These calculated values have been blurred a little, so none is exact

[approximate hybrid DFT (HSE06)] m-HfO2, vacancy–nitrogen complex (V_{O}–N_{O}): binding energy ((N_{O}-V_{O})^••• from N_{O}^• + V_{O}^••, positive = bound) = 0.2 eV
[approximate hybrid DFT (HSE06)] monoclinic ZrO2 (P21/c), Y on Zr's site next to interstitial H: binding energy (neutral pair from neutral constituents, positive = bound) = 4.39 eV
[approximate hybrid DFT (HSE06)] corundum (Al2O3), calcium–carbon complex (Ca_{Al}–C_{Al}): binding energy ((C_{Al}-Ca_{Al})′ from C_{Al}^× + Ca_{Al}′, positive = bound) = 0.88 eV
[approximate hybrid DFT (HSE06)] B4 ZnO, magnesium–silver complex (Mg_{Zn}–Ag_{Zn}): E(+/0) - E_VBM = 0.12 eV
[approximate hybrid DFT (HSE06)] beta-Ga2O3 (C2/m), hydrogen–vacancy complex (H_{i}–V_{Ga}) (remark: v_Ga–H_i can rearrange into a lower defect): E(-/2-) - E_VBM = 2.44 eV
[approximate hybrid DFT (HSE06)] 3C-SiC (F-43m), C on Si's site next to interstitial H: binding energy ((C_{Si}-H_{i})^× from C_{Si}^× + H_{i}^• + e⁻, positive = bound) = 2.31 eV
[approximate hybrid DFT (HSE06)] β-Si3N4, vacancy–magnesium complex (V_{N}–Mg_{Si}): E(2-/3-) - E_VBM = 5.15 eV
[approximate hybrid DFT (HSE06)] HfZrO4 (Pc), W on Hf's site next to Y on Hf's site, an ordered alloy: binding energy ((W_{Hf}-Y_{Hf})′′ from W_{Hf}′ + Y_{Hf}′, positive = bound) = 0.17 eV
[approximate hybrid DFT (HSE06)] wurtzite GaN, carbon–aluminum complex (C_{Ga}–Al_{Ga}): binding energy (neutral pair from neutral constituents, positive = bound) = -0.09 eV
[approximate hybrid DFT (HSE06)] c-BN, oxygen–carbon complex (O_{N}–C_{B}): binding energy ((C_{B}-O_{N})′ from C_{B}′ + O_{N}^×, positive = bound) = 2.21 eV
[approximate hybrid DFT (HSE06)] Si-I, chromium–aluminum complex (Cr_{i}–Al_{Si}): binding energy ((Al_{Si}-Cr_{i})^• from Al_{Si}′ + Cr_{i}^• + h⁺, positive = bound) = 0.8 eV
[approximate hybrid DFT (HSE06)] α-quartz SiO2 (P3221), vacancy–aluminum complex (V_{O}–Al_{Si}): binding energy (Fermi energy at the valence band edge, positive = bound) = 1.6 eV
[approximate hybrid DFT (HSE06)] SnO (P4/nmm), diffusion of interstitial antimony, tetragonal, +1 charge state: energy barrier for migration within the (0 0 1) plane = 0.77 eV
[approximate hybrid DFT (HSE06)] wurtzite AlN, sulfur–carbon complex (S_{N}–C_{N}): binding energy ((C_{N}-S_{N})^•• from C_{N}^• + S_{N}^•, positive = bound) = -0.16 eV
[approximate hybrid DFT (HSE06)] GeO2 (P3121), diffusion of interstitial palladium, α-quartz, +2 charge state: energy barrier for migration along [0 0 1] = 1.03 eV